A fitted model's guesses for real and hypothetical materials (not calculations)

* interface between largely disordered AgTi and amorphous Al2O3, interfacial oxygen 4.5 nm⁻²: ML-r²SCAN (remark: a learned potential made the glass; this method failed a lab check) WF_eff 3.95 eV